Machine-learning estimates, not calculations

When Pm-3m FeRh(110) on R-3m CuAlO2(01-12) is calculated with surrogate r²SCAN+rVV10 (remark: this method failed a lab check: work of separation), the W_sep is 1.49 J m⁻².

When Ag(001) on NbB(010) (CrB structure) is calculated with surrogate r²SCAN+rVV10 (remark: this method has passed no lab check, and failed one on pairs that react), the W_sep is 2.76 J m⁻².